At the ML-HSE06 hybrid DFT level, Rb3Li3Pr2As4O16 in P-1 shows an ε∞ of 2.78.
At the ML-r2SCAN+U and HSE06 level, Ba2TiSi4Bi6O21 in Cm shows an ε∞ of 4.06.
According to ML-r2SCAN meta-GGA, Sr5Ga6O14 in Cmc21 has a r2SCAN high-frequency relative permittivity of 3.22.
At the ML-r2SCAN and HSE06 level, Ba3Sc3Cu2Ag3F24 in Pbca shows an ε∞ of 3.05.
According to ML-r2SCAN meta-GGA, Ra2S3 in P21/c has a r2SCAN high-frequency relative permittivity of 4.78.
At the ML-HSE06 hybrid DFT level, Na2SeO4 (disodium selenate) in Pnma shows an ε∞ of 2.32.
According to ML-r2SCAN meta-GGA, Ruddlesden–Popper Ba3Zr2O7 has an ε∞ of 4.23.
According to ML-r2SCAN meta-GGA, Rb5NbO5 in C2/c has an ε∞ of 2.86.
At the ML-r2SCAN meta-GGA level, Sr6AlFeSb2O14 in P-1 shows a r2SCAN high-frequency relative permittivity of 3.96.
According to ML-r2SCAN meta-GGA, Gd3Bi3TeO12 in R-3 has a r2SCAN high-frequency relative permittivity of 5.07.
At the ML-r2SCAN meta-GGA level, Hf2ZrPd4Sb4 in I-42m shows an ε∞ of 16.8.
According to ML-r2SCAN meta-GGA, TiRhSn in Cm has a r2SCAN high-frequency relative permittivity of 24.7.
According to ML-r2SCAN meta-GGA, K2Li2CeS4 in C2/m has a r2SCAN high-frequency relative permittivity of 4.59.
At the ML-HSE06, on the structure from r2SCAN level, B2Te3O12 in P213 shows an ε∞ of 3.04.
At the ML-r2SCAN+rVV10 and PBEsol+U level, SnGeSeS3 in P-42c shows an ε∞ of 6.25.
According to ML-HSEsol, Be4SiC3 in P-4m2 has an ε∞ of 6.85.